Estimates from a network trained on simulations for known or invented materials (not first-principles results)

We ran ML-r2SCAN+rVV10 on a Cr(110)/MoSi₂(101) stack (remark: this method failed a lab check) and found that its contact angle θ is 69 deg.

When Hf(0001) on Mo-ended Mo3Si(110) (A15 structure) is calculated with ML-r2SCAN+rVV10 (remark: this method failed a lab check), the contact angle θ is 3 deg.

We ran ML-r2SCAN+rVV10 on TiAl(101) on ScPO4(100) (zircon structure) (remark: this method failed a lab check) and found that its contact angle θ is 122 deg.

When CuZn(110) on BeO(10−10) (wurtzite structure) is calculated with ML-r2SCAN+rVV10 (remark: this method failed a lab check), the contact angle θ is 132 deg.

When an Ir(111)/CaTiO₃(001) stack is calculated with ML-r2SCAN+rVV10 (remark: this method failed a lab check), the contact angle θ is 127 deg.

We ran ML-r2SCAN+rVV10 on a NiAl(110)/Pt₂Si(100) stack (remark: this method failed a lab check) and found that its contact angle θ is 52 deg.

We ran ML-r2SCAN+rVV10 on a Be(0001)/Sr-terminated SrZrO₃(010) stack (remark: this method failed a lab check) and found that its contact angle θ is 118 deg.

We ran ML-r2SCAN+rVV10 on a CuAu(101)/Sc₂Si₂O₇(110) stack (remark: this method failed a lab check) and found that its contact angle θ is 122 deg.

We ran ML-r2SCAN+rVV10 on a TiAl(101)/Ti-terminated Ti₂GaC(0001) stack (remark: this method failed a lab check) and found that its contact angle θ is 6 deg.

We ran ML-r2SCAN+rVV10 on a Pb(111)/OsO₂(110) stack (remark: this method failed a lab check) and found that its contact angle θ is 1 deg.

We ran ML-r2SCAN+rVV10 on a Cu₃Au(111)/B-terminated ScB₂(0001) stack (remark: this method failed a lab check) and found that its contact angle θ is 0 deg.

When a Pt(001)/Li₃PO₄(110) stack is calculated with ML-r2SCAN+rVV10 (remark: this method failed a lab check), the contact angle θ is 136 deg.

We ran ML-r2SCAN+rVV10 on a Mg(0001)/Hf-terminated SrHfO₃(101) stack (remark: this method failed a lab check) and found that its contact angle θ is 66 deg.

We ran ML-r2SCAN+rVV10 on Mo(110) on LaInO3(100) (orthorhombic perovskite structure) (remark: this method failed a lab check) and found that its contact angle θ is 103 deg.

We ran ML-r2SCAN+rVV10 on Au(001) on VB(111) (CrB structure) (remark: this method failed a lab check) and found that its contact angle θ is 0 deg.

When an Au(001)/MgTiO₃(101̄4) stack is calculated with ML-r2SCAN+rVV10 (remark: this method failed a lab check), the contact angle θ is 118 deg.